Calculated results with some random noise added

1. monoclinic ZrO2, nearest-neighbour configuration of one Ge atom in place of a host Zr atom and substitutional Nb on the Zr site: approximate HSE06 pair binding energy (Ge_Zr(-2) + Nb_Zr(0) → Ge_Zr–Nb_Zr(-2)) 0.24 eV